{"compound": "V in Ta at 650 K", "method": "ML-r2SCAN", "free energy of segregation to grain boundaries [eV]": -0.35}
{"compound": "La dissolved in Ru at 800 K", "method": "ML-r2SCAN", "free energy of segregation to grain boundaries [eV]": -1.59}
{"compound": "Br dissolved in Al at 650 K", "method": "ML-r2SCAN", "free energy of segregation to grain boundaries [eV]": -1.62}
{"compound": "In in Pd at 550 K", "method": "ML-r2SCAN", "free energy of segregation to grain boundaries [eV]": -0.11}
{"compound": "Au dissolved in Ni at 900 K", "method": "ML-r2SCAN", "free energy of segregation to grain boundaries [eV]": -0.59}
{"compound": "Au in Cu at 800 K", "method": "ML-r2SCAN", "free energy of segregation to grain boundaries [eV]": -0.32}
{"compound": "Ga dissolved in Ag at 650 K", "method": "ML-r2SCAN", "free energy of segregation to grain boundaries [eV]": -0.19}
{"compound": "W dissolved in Al at 750 K", "method": "ML-r2SCAN", "free energy of segregation to grain boundaries [eV]": -0.35}
{"compound": "Zr dissolved in Ag at 900 K", "method": "ML-r2SCAN", "free energy of segregation to grain boundaries [eV]": -0.12}
{"compound": "Be dissolved in Ti at 650 K", "method": "ML-r2SCAN", "free energy of segregation to grain boundaries [eV]": -0.38}
{"compound": "Rh dissolved in Ti at 400 K", "method": "ML-r2SCAN", "free energy of segregation to grain boundaries [eV]": -0.51}
{"compound": "B dissolved in Ir at 500 K", "method": "ML-r2SCAN", "free energy of segregation to grain boundaries [eV]": -1.69}
{"compound": "Pd in Ta at 700 K", "method": "ML-r2SCAN", "free energy of segregation to grain boundaries [eV]": -0.52}
{"compound": "Pt in W at 600 K", "method": "ML-r2SCAN", "free energy of segregation to grain boundaries [eV]": -1.75}
{"compound": "Hg in Ag at 600 K", "method": "ML-r2SCAN", "free energy of segregation to grain boundaries [eV]": -0.13}
{"compound": "Br dissolved in Al at 900 K", "method": "ML-r2SCAN", "free energy of segregation to grain boundaries [eV]": -1.59}
{"compound": "Au in Al at 600 K", "method": "ML-r2SCAN", "free energy of segregation to grain boundaries [eV]": -0.44}
{"compound": "Nb dissolved in Pd at 450 K", "method": "ML-r2SCAN", "free energy of segregation to grain boundaries [eV]": -0.11}
{"compound": "Cl dissolved in Ti at 650 K", "method": "ML-r2SCAN", "free energy of segregation to grain boundaries [eV]": -0.38}
{"compound": "Y dissolved in Cu at 700 K", "method": "ML-r2SCAN", "free energy of segregation to grain boundaries [eV]": -1.42}
{"compound": "Sr dissolved in Pt at 650 K", "method": "ML-r2SCAN", "free energy of segregation to grain boundaries [eV]": -1.49}
{"compound": "P dissolved in Co at 750 K", "method": "ML-r2SCAN", "free energy of segregation to grain boundaries [eV]": -0.85}
{"compound": "Na dissolved in Mo at 700 K", "method": "ML-r2SCAN", "free energy of segregation to grain boundaries [eV]": -1.13}
{"compound": "B dissolved in Rh at 500 K", "method": "ML-r2SCAN", "free energy of segregation to grain boundaries [eV]": -1.21}